Surrogate-model predictions

estimated r2SCAN+rVV10 run on rhombohedral MgTiO3(01-12)/orthorhombic MgSiN2(010) stack finished: work of separation (WoS) = 3.39 J/m²
estimated r2SCAN+rVV10 run on rhombohedral KLaO2(0001)/monoclinic Cu2GeS3(010) stack finished: work of separation (WoS) = 0.35 J/m²
estimated r2SCAN+rVV10 run on tetragonal FePd(001)/cubic Pd3Sn(111) stack finished: work of separation (WoS) = 3.44 J/m²
estimated r2SCAN+rVV10 run on tetragonal TaAs(103)/tetragonal Mo2N(100) stack finished: work of separation (WoS) = 2.71 J/m²
estimated r2SCAN+rVV10 run on full-Heusler Co2FeAl(100)/cubic CaSe(100) stack (remark: this method failed a lab check: work of separation) finished: work of separation (WoS) = 1.48 J/m²
estimated r2SCAN+rVV10 run on Ti(0001)/AlPO4(10−12) (berlinite type) (remark: this method failed a lab check: a work of adhesion's change between two substrates) finished: interfacial cleavage energy = 2.38 J/m²
estimated r2SCAN+rVV10 run on Pm-3m RbAu(100) on Fm-3m CsF(100) finished: work of separation (WoS) = 0.31 J/m²
estimated r2SCAN+rVV10 run on trigonal La2O3(0001)/cubic PbTe(100) stack finished: work of separation (WoS) = 0.51 J/m²